ML-r²SCAN+rVV10 with HSE06 band edges gives the Fe (110)/InSe monolayer junction (remark: this method failed a lab check) an n-type SBH of 0.65 eV.